Predictions of a model fitted to DFT for possibly hypothetical materials

[ML-r2SCAN] amorphous Hf0.67Zr0.15Ta0.1La0.08O2.01 (remark: a learned potential made the glass): static dielectric constant ε_0 = 20.5
[ML-r²SCAN on a learned potential's paths] Cu3Nb2O8 [P-1], Cu diffusion via vacancies, ion charge: 2, path: the easiest: activation barrier for hopping = 0.95 eV
[ML-r²SCAN+U] LaCr10P4PbO26 [I-4m2]: CBM effective mass = 8.1 m_e
[ML-r2SCAN] Ba3SnMn2O9 [P-3m1], neutral Sn vacancy, Sn-rich: formation energy = 8.76 eV
[ML-r²SCAN with HSE06 band edges] Zr5Pb3/InGaAs2(110) interface (remark: this method failed a lab check): φ_Bn = -0.16 eV
[ML-HSE06] Ge(SO3)2 [P21/c], Cl substitutional on O (Cl_O) (remark: further charges may be stable): (0/-) CTL above the VBM = 4.17 eV
[ML-HSEsol] ZnGa7Al8Sb16 [P1]: predicted bandgap = 0.00 eV
[ML-r²SCAN+rVV10 with HSE06 band edges] VTe2/ML WSSe (Se side down) (remark: this method failed a lab check): φ_Bn = 1.49 eV
[ML-r²SCAN+rVV10] RaHfSc4S13 [P21/c], (100) face, from the bulk band edges: VBM depth below vacuum = 5.10 eV
[ML-HSE06] AgGaS2 [P21/c], (111) face, from the bulk band edges: VBM depth below vacuum = 6.41 eV
[ML-r²SCAN+rVV10] Rb2ZrAtBr5 [I4mm]: predicted bandgap = 2.29 eV
[an ML model of the study of adsorption in HSE06+D4 (starting from r²SCAN's structures)] CaSnO3 [R32], (01-12) face: E_ads of OH (HSE06+D4) = 1.08 eV
[ML-r2SCAN] Ba2FeRuO6 [P-1] (remark: without LO-TO splitting): top zone-centre optical mode = 729 cm^-1
[ML-r2SCAN] Sc4Ni2RhPt [R-3m]: modulus of rigidity = 50 GPa
[ML-r²SCAN+U on a learned potential's paths] γ-Ni2SiO4, Ni diffusion via vacancies, ion charge: 2, path: the easiest: activation barrier for hopping = 1.13 eV
[ML-r2SCAN] Li3Sr2SbO6 [Cm] (remark: without LO-TO splitting): top zone-centre optical mode = 686 cm^-1
[ML-HSE06] SrSc2O4 [Pnma], Mg substitutional on Sc (Mg_Sc) (remark: further charges may be stable): (0/-) CTL above the VBM = 0.57 eV
[ML-r²SCAN+rVV10] Sr2Sc2La2S [I4/mmm]: predicted bandgap = 0.00 eV
[ML-r²SCAN+rVV10 with HSE06 band edges] TaB2(10-11)/BiTaO4(010) Schottky contact (remark: this method failed a lab check): φ_Bn = 1.91 eV
[ML-HSE06+SOC] In0.3125Ga0.6875P0.5625Sb0.4375/GaAs0.5625P0.4375 on In0.25Ga0.75As(001) (remark: this method failed a lab check): hole barrier from In0.3125Ga0.6875P0.5625Sb0.4375 into GaAs0.5625P0.4375 = 0.38 eV
[ML-r²SCAN+rVV10] Ho3O4Br [Cmcm], (150) face: surface energy = 1.14 J/m^2
[an ML model of a dielectric-dependent hybrid+SOC] β-Al0.5Ga1.5O3/β-AlIn0.5Ga0.5O3 on β-Al1.5Ga0.5O3(−201) (remark: this method failed a lab check): electron barrier from β-Al0.5Ga1.5O3 into β-AlIn0.5Ga0.5O3 = -0.23 eV
[ML-r²SCAN+rVV10] AlInAs2(100) [zincblende (110)]/BeSe(110), lattice match 2 (remark: this method failed a lab check): ideal work of separation = 0.45 J/m^2
[ML-HSE06+SOC] In0.5625Ga0.4375As0.8125Sb0.1875/In0.125Al0.875As0.125Sb0.875 heterostructure, coherently strained to (110)-oriented InAs0.1875P0.8125 (remark: this method failed a lab check): hole barrier from In0.5625Ga0.4375As0.8125Sb0.1875 into In0.125Al0.875As0.125Sb0.875 = -0.21 eV